Na2ZnGeSe4 [I-42m, No. 121], V_{Zn} center by ML-r2SCAN with HSE06 band edges (remark: further charges may be stable) => transition level above valence band (0/-1) 0.7 eV
InTaO4 [Pbcn], V on Ta's site by ML-HSE06 (remark: further charges may be stable) => transition level above valence band (0/-1) 2.8 eV
AgP2S [Pbca], N on S's site by ML-r2SCAN+rVV10 with HSE06 band edges (remark: further charges may be stable) => transition level above valence band (0/-1) 0.5 eV
Ge2SiO6 [C2/c, No. 15], Al_{Si} center by ML-DD-RSH-CAM (remark: further charges may be stable) => transition level above valence band (0/-1) 3.7 eV
Na2W2O7 (disodium ditungstate) [P-1, No. 2], O_{i} center by ML-r2SCAN with HSE06 band edges (remark: further charges may be stable) => transition level above valence band (0/-1) 2.7 eV
Mg2Zn3TeS4 [I-4m2, No. 119], Co_{Mg} center by ML-HSE06 (remark: further charges may be stable) => transition level above valence band (0/-1) 2.1 eV
RaScZn3PtN5 [P-1], Ra on Pt's site by ML-HSE06 (remark: further charges may be stable) => transition level above valence band (0/-1) 0.7 eV
Te6O7 [P21/m], Te vacancy by ML-HSE06 (remark: further charges may be stable) => transition level above valence band (0/-1) 0.4 eV
Ba8Hf3Ta4O24 [I4/mmm, No. 139], N_{O} center by ML-HSE06 (remark: further charges may be stable) => transition level above valence band (0/-1) 1.6 eV
Ca3AlP3 [Pnma], Ge on P's site by ML-r2SCAN with HSE06 band edges (remark: further charges may be stable) => transition level above valence band (0/-1) 0.7 eV
Zn2GeSiP4 [I-4], Mg on Ge's site by ML-HSE06 (remark: further charges may be stable) => transition level above valence band (0/-1) 0.1 eV
CoBe2Se3 [Cc], N on Se's site by ML-HSE06 (remark: further charges may be stable) => transition level above valence band (0/-1) 0.1 eV
MgHgSe2 [I-42d, No. 122], V_{Mg} center by ML-HSE06 (remark: further charges may be stable) => transition level above valence band (0/-1) 0.8 eV
AgCuInGaTe4 [I-4], N on Te's site by ML-HSE06 (remark: further charges may be stable) => transition level above valence band (0/-1) 0.0 eV
CsAuGeS4 [P42/mnm], P on S's site by ML-r2SCAN with HSE06 band edges (remark: further charges may be stable) => transition level above valence band (0/-1) 1.7 eV
Ge2TeSe [P-4, No. 81], N_{Te} center by ML-r2SCAN with HSE06 band edges (remark: further charges may be stable) => transition level above valence band (0/-1) 0.0 eV